Estimates, from a fitted model

Each compound, then its ML-estimated Debye temperature [K]
PRhAu: 248
lutetium copper phosphide LuCu4P2: 309
Er4IrMg: 199
Co4Ti2AlGa2W: 426
ZnBi2: 142
In17S15: 212
intermetallic Pd0.27Rh0.73: 441
intermetallic Ca5Mo2: 220
BaV2As2: 290
potassium phosphide KP2: 244
cesium platinum sulfide Cs2PtS15: 173
MgP2: 412
intermetallic LaInNi: 220
K8SiS6 (Pna21, no. 33): 233
Rb2Fe2Sb2O: 198
PbCo3N (Pm-3m): 267
Ni0.78Co0.22Sb2S4 (Pnma, no. 62): 236
lanthanum iron boride LaFe4B4: 565
HfNbSiVZr: 310
intermetallic ErGa5: 286
Cd2GeS4: 236
barium palladium boride Ba2Pd3B: 183
Nb5Cu4Sn4: 313
cesium tin selenide CsSnSe: 138